Estimated by a model fitted to DFT

HfZrO4 (Pc), Ca on Zr's site next to interstitial H, an ordered alloy
functional: ML-predicted HSE06
neutral complex dissociation energy: 4.3 eV

β-Ga2O3, Fe on Ga's site next to Mo on Ga's site
functional: ML-HSE06
pair binding energy at total charge +1: 0.01 eV

CuAu-I ordered InGaAs2, nearest-neighbor pair of a vacancy on the In site and Al replacing a Ga atom, an ordered alloy
functional: surrogate HSE06
binding energy when E_F lies at the conduction band's bottom: 0.07 eV

α-Al2O3 (R-3c), Be on Al's site next to Li on Al's site
functional: estimated HSE06
binding energy (positive if they attract) (Fermi level at the valence band's top): -0.08 eV

zinc-blende GaAs (F-43m), O_As-O_As pair
functional: ML-predicted HSE06
fixed-charge binding energy (q = +2): 0.16 eV

bixbyite In2O3, V_O-Cu_i pair
functional: estimated HSE06
charge-conserving binding energy for v_O(+2) + Cu_i(+1) → v_O–Cu_i(+3): -0.33 eV

hexagonal La2O3 (P-3m1), Al at a La site next to substitutional Be on the La sublattice
functional: ML-estimated HSE06
neutral binding energy: 0.29 eV

zinc-blende BAs, complex of the V_B defect and Mn at an interstitial site at nearest-neighbour separation
functional: ML-predicted HSE06
binding energy (attraction positive) for v_B(-1) + Mn_i(+1) → v_B–Mn_i(0): 2.21 eV

monoclinic ZrO2 (P21/c), In on Zr's site next to Sr on Zr's site
functional: ML-estimated HSE06
complex binding energy for total charge -3: -0.23 eV

HfSiO4 (I41/amd), complex of substitutional boron on the hafnium sublattice and lanthanum on the hafnium site
functional: ML-predicted HSE06
fixed-charge binding energy (q = +1): 1.41 eV

wurtzite AlN, nearest-neighbour configuration of substitutional Ca on the Al site and an extra Mn atom between lattice sites
functional: surrogate HSE06
binding energy associated with Ca_Al(-1) + Mn_i(+1) → Ca_Al–Mn_i(0): 0.97 eV

4H-SiC, 1NN complex of a single P atom replacing C with the K interstitial
functional: ML-estimated HSE06
binding energy of the complex formed via P_C(+1) + K_i(+1) → P_C–K_i(+2): -0.35 eV